Estimates, from a fitted model

Columns: ML-estimated melting point T_m [K]; ML-estimated energy of formation [eV per atom]; ML-estimated CTE [ppm/K]
Sr4Ag2In2TeF20: 990, -2.99, 21.0
Rb3TbF6: 1300, -3.51, 24.6
Ho2Fe2P3O9Cl9: 860, -2.22, 12.1
Ta2Ru3: 2300, -0.31, 7.4
LiTcO4: 720, -1.70, 39.7
SmIr: 1900, -0.64, 9.6
ScBr3 (Cmcm): 1000, -1.99, 23.5
Rh0.824Nb0.206S2: 1500, -0.68, 9.1